Estimated by a model fitted to DFT

We ran ML-r2SCAN+rVV10 on a Pm-3m Sc3InN(100)/Fm-3m PtSn2(110) stack and found that its ideal work of separation (W_sep) is 2.03 J m⁻².
When a Fddd RuAl2(001)/Fm-3m Rb2O(111) stack is calculated with ML-r2SCAN+rVV10, the ideal work of separation (W_sep) is 0.56 J m⁻².
When a Pm-3m HfIr3(110)/P-3m1 Ta2C(0001) stack is calculated with ML-r2SCAN+rVV10, the ideal work of separation (W_sep) is 6.7 J m⁻².
When I4/mmm WSi2(101) on I4/mmm SrGa4(101) is calculated with ML-r2SCAN+rVV10, the ideal work of separation (W_sep) is 2.25 J m⁻².